Within ML-r2SCAN+rVV10 on a learned potential's paths, Se migration by the vacancy mechanism in As2Se3 (Pnma) (charge: -2, path: the easiest) is found to have an activation barrier for hopping of 0.6 eV.
Co interstitial migration in tetragonal CoPt (P4/mmm) (path: the easiest) was studied in ML-r2SCAN on a learned potential's paths, where its activation barrier for hopping equals 0.4 eV.
Within ML-r2SCAN on a learned potential's paths, B interstitial migration in tetragonal HoB2 (I4_1/amd) (path: the easiest) is found to have an activation barrier for hopping of 0.3 eV.
O vacancy diffusion in monoclinic YAsO3 (P2_1/m) (ion charge: -2, path: the easiest) was studied in ML-HSE06 on a learned potential's paths, where its activation barrier for hopping equals 0.5 eV.
C interstitial migration in cubic Zr4C2SbSe (I-43m) (path: the easiest) was studied in ML-r2SCAN on a learned potential's paths, where its activation barrier for hopping equals 1.0 eV.
Po vacancy diffusion in tetragonal CePo2 (P4/nmm) (path: the easiest) was studied in ML-r2SCAN on a learned potential's paths, where its activation barrier for hopping equals 0.3 eV.
Ca interstitial migration in monoclinic Ca8Sn2Bi (C2/m) (path: the easiest) was studied in ML-r2SCAN on a learned potential's paths, where its activation barrier for hopping equals 0.2 eV.
Al vacancy diffusion in Sc2AlC MAX phase (path: the easiest) was studied in ML-r2SCAN on a learned potential's paths, where its activation barrier for hopping equals 0.7 eV.
Ba interstitial migration in orthorhombic Ba5NbN5 (Pbcm) (ion charge: 2, path: the easiest) was studied in ML-HSE06 on a learned potential's paths, where its activation barrier for hopping equals 0.3 eV.
Cu migration by the vacancy mechanism in Sc12GaCu10Ag (Cmmm) (path: the easiest) was studied in ML-r2SCAN on a learned potential's paths, where its activation barrier for hopping equals 1.0 eV.
Within ML-HSE06 on a learned potential's paths, Cu vacancy diffusion in tetragonal ordered CuIn0.5Ga0.5Te2 (I-42m) (ion charge: 1, path: the easiest) is found to have an activation barrier for hopping of 1.0 eV.
Cu vacancy diffusion in tetragonal Y2CuO4 (P4/ncc) (ion charge: 2, path: the easiest) was studied in ML-r2SCAN on a learned potential's paths, where its activation barrier for hopping equals 1.4 eV.
S migration by the interstitial mechanism in IrNbS (P213) (path: the easiest) was studied in ML-r2SCAN on a learned potential's paths, where its activation barrier for hopping equals 1.1 eV.
Zn migration by the interstitial mechanism in Sr6Zn16C (Im-3m) (path: the easiest) was studied in ML-r2SCAN on a learned potential's paths, where its activation barrier for hopping equals 0.2 eV.
Within ML-HSE06 on a learned potential's paths, O migration by the vacancy mechanism in HfTiO4 (P-1) (charge: -2, path: the easiest) is found to have an activation barrier for hopping of 0.6 eV.
Within ML-r2SCAN on a learned potential's paths, Sn migration by the interstitial mechanism in Ca4SnAs4 (P-43n) (charge: 3, path: the easiest) is found to have an activation barrier for hopping of 0.6 eV.
Within ML-HSE06 on a learned potential's paths, F vacancy diffusion in rhombohedral TlFe3Al6Si6O21(GaO3)3F (R3m) (ion charge: -1, path: the easiest) is found to have an activation barrier for hopping of 4.7 eV.
Mg vacancy diffusion in orthorhombic MgMnV4O12 (Ccc2) (ion charge: 2, path: the easiest) was studied in ML-HSE06 on a learned potential's paths, where its activation barrier for hopping equals 1.3 eV.
Within ML-r2SCAN on a learned potential's paths, Ba vacancy diffusion in orthorhombic BaSnO3 (Imma) (ion charge: 2, path: the easiest) is found to have an activation barrier for hopping of 4.1 eV.
Within ML-r2SCAN on a learned potential's paths, Sc migration by the interstitial mechanism in Sc11Os4 (Fm-3m) (path: the easiest) is found to have an activation barrier for hopping of 0.7 eV.
Within ML-HSE06 on a learned potential's paths, S vacancy diffusion in trigonal S (P3_121) (path: the easiest) is found to have an activation barrier for hopping of 0.7 eV.
Li vacancy diffusion in orthorhombic NaLiCdBr4 (Imma) (ion charge: 1, path: the easiest) was studied in ML-HSE06 on a learned potential's paths, where its activation barrier for hopping equals 0.2 eV.
Within ML-HSE06 on a learned potential's paths, Ba migration by the vacancy mechanism in Ba2RhSbO6 (C2/m) (charge: 2, path: the easiest) is found to have an activation barrier for hopping of 2.3 eV.
Within ML-r2SCAN on a learned potential's paths, S vacancy diffusion in monoclinic Ba2Sn2S5 (C2/m) (path: the easiest) is found to have an activation barrier for hopping of 0.6 eV.